Neural-network predictions for real and hypothetical materials

ML-r2SCAN+rVV10 gives tetragonal Bi2O2Te(103) grown on trigonal MgO2H2(0001), fit 2 (remark: this method failed a lab check) an interfacial work of separation of 0.4 J/m².
ML-r2SCAN+rVV10 predicts that trigonal ZrS2(0001) grown on tetragonal Ti5Se4(110) (remark: this method failed a lab check) has an interfacial work of separation of 0.7 J/m².
ML-r2SCAN+rVV10 gives tetragonal Ba4Sb2O(001) grown on α-W(111) (remark: this method failed a lab check) an interfacial work of separation of 1.8 J/m².
ML-r2SCAN+rVV10 predicts that Pnma Sr2Sn(100) on P63mc BeO(11-20) (remark: this method failed a lab check) has an interfacial work of separation of 0.4 J/m².
ML-r2SCAN+rVV10 predicts that rhombohedral La4Ti3O12(10-14) grown on α-W(110), fit 4 (remark: this method failed a lab check) has an interfacial work of separation of 2.1 J/m².
ML-r2SCAN+rVV10 gives orthorhombic Ti6Ge5(010) grown on monoclinic HfSe3(001) (remark: this method failed a lab check) an interfacial work of separation of 1.4 J/m².
ML-r2SCAN+rVV10 gives cubic TaC(100) grown on Pu2C3-type Y2C3(100) (remark: this method failed a lab check) an interfacial work of separation of 1.8 J/m².
ML-r2SCAN+rVV10 gives α-Al(110) grown on tetragonal Sr2TiO4(001) (remark: this method failed a lab check) an interfacial work of separation of 1.3 J/m².